Surrogate-model predictions

diamond cubic silicon in No. 227, pair made of an interstitial vanadium atom and an interstitial Ni atom / ML-hybrid DFT (HSE06) (remark: shallow levels aren't counted) / trap level E_t − E_v (+1/0) 0.89 eV
hexagonal BN, W on B's site next to a vacancy of B / ML-predicted HSE06 (remark: shallow levels aren't counted) / E(0/-1) − E_VBM 3.37 eV
β-Ga2O3, Si on Ga's site next to interstitial N / ML-predicted HSE06 (remark: shallow levels aren't counted) / position of the +3/+2 level above the VBM 0.94 eV
alpha-quartz GeO2, single S atom replacing O as a nearest neighbour of one Y atom in place of a host Ge atom / estimated HSE06 (remark: shallow levels aren't counted) / 0/-1 ionization level above the VBM 2.94 eV
InGaZnO4 in P2/m, Fe replacing a Ga atom paired with Zr replacing a Ga atom, an ordered alloy / surrogate HSE06 (remark: shallow levels aren't counted) / E(+1/0) − E_VBM 2.29 eV
cuprite Cu2O, substitutional Si on the Cu site immediately neighbouring the Zr-on-Cu substitution / ML-estimated HSE06 (remark: shallow levels aren't counted) / energy of the +1/0 transition above the valence band top 1.13 eV
beta-Si3N4 in P63/m, V_Si defect in the first coordination shell of Be substituting for Si / surrogate HSE06 (remark: shallow levels aren't counted) / transition level for -3/-4 relative to the VBM 2.69 eV
4H-SiC in P63mc, C_Si substitution next to a Ni_i interstitial / ML-HSE06 (remark: shallow levels aren't counted) / energy of the +1/0 transition above the valence band top 1.22 eV
ferroelectric orthorhombic HfO2, nearest-neighbor pair of substitutional Nb on the Hf sublattice and Cu replacing a Hf atom / surrogate HSE06 (remark: shallow levels aren't counted) / ε(0/-1) − E_V 1.67 eV
anatase TiO2, one Sc atom in place of a host Ti atom in the first coordination shell of Ca occupying one Ti site / ML-predicted HSE06 (remark: shallow levels aren't counted) / +1/0 ionization level above the VBM 0.82 eV
Hf0.5Zr0.5O2 in hafnia's polar orthorhombic form, with Hf and Zr in alternate (001) planes, nearest-neighbor pair of W on the Zr site and substitutional Al on the Zr sublattice / surrogate HSE06 (remark: shallow levels aren't counted) / transition level above valence band (-2/-4) 5.13 eV
α-quartz SiO2, Fe_Si-Se_O pair / estimated HSE06 (remark: shallow levels aren't counted) / +3/+2 charge-state transition energy above the VBM 0.06 eV